Machine-learning estimates, not calculations

Q: What does ML-HSE give for an interstitial K atom next to F substituting for C in 4H-carborundum (remark: shallow levels aren't counted)?
A: The (2+/3+) triple donor level above the valence band is 0.4 eV.

Q: What does ML-predicted r²SCAN give for S migration by the interstitial mechanism in BeO [P63mc] (wurtzite, charge -2)?
A: The migration barrier is 2.19 eV.